Estimates, from a fitted model

For each compound: ML-estimated compression modulus [GPa]; ML-estimated thermal conductivity κ [W/(cm K)]; ML-estimated volume per atom [Å³]
samarium pyrogermanate (Fd-3m) 220, 0.0375, 11.5
In<sub>6</sub>Hg<sub>3</sub>AsOF<sub>27</sub> 47, 0.0115, 14.1
Cu<sub>1.26</sub>Ag<sub>0.54</sub>Se 69, 0.00460, 17.9
P<sub>0.08</sub>As<sub>0.92</sub>C<sub>0.82</sub> 25, 0.125, 19.0
Na<sub>1.002</sub>Sr<sub>0.05</sub>Ga<sub>0.974</sub>Si<sub>1.979</sub>O<sub>6</sub> 120, 0.055, 10.5
MnFe<sub>2</sub> (P6<sub>3</sub>/mmc) 140, 0.172, 12.0
OS 9, 0.0433, 19.5
dichromium pentoxide 26, 0.0372, 14.1